Surrogate-model predictions

{"formula": "LiTl(111)/Sr2PdO3(001) interface", "xc": "ML-r2SCAN+rVV10", "remark": "this method failed a lab check: work of separation", "W_sep [J m-2]": 1.2}
{"formula": "TaP(101)/ScNiSb(110) interface", "xc": "ML-r2SCAN+rVV10", "remark": "this method failed a lab check: work of separation", "W_sep [J m-2]": 2.8}
{"formula": "Be(0001)/TaN(10-11) [P-6m2] interface", "xc": "ML-r2SCAN+rVV10", "W_sep [J m-2]": 4}
{"formula": "Ti(0001)/antifluorite-type Li2O(111) interface", "xc": "ML-r2SCAN+rVV10", "remark": "this method failed a lab check: a work of adhesion's change between two substrates", "W_sep [J m-2]": 1.1}
{"formula": "C2/m Nb2Se(001) on P21/m NbSe3(001)", "xc": "ML-r2SCAN+rVV10", "W_sep [J m-2]": 0.8}
{"formula": "Ta5Ge3(110)/Nb(100) interface", "xc": "ML-r2SCAN+rVV10", "W_sep [J m-2]": 4.2}
{"formula": "Pd3Sn(111)/Pb(110) interface", "xc": "ML-r2SCAN+rVV10", "W_sep [J m-2]": 2}
{"formula": "InTaO4(010)/CaGe2O5(010) interface", "xc": "ML-r2SCAN+rVV10", "W_sep [J m-2]": 1.1}